# Approximate values from a learned model for possibly hypothetical materials

Q: What does ML-r2SCAN give for Y3RuGe3 [C2/m]?
A: The reflectance (dip in reflectance) is 39.8 %.

Task: estimate the ML-r2SCAN+rVV10 result for AlPtCa₂ [No. 160].
Answer: interband ε2 (0.75 eV) 26.0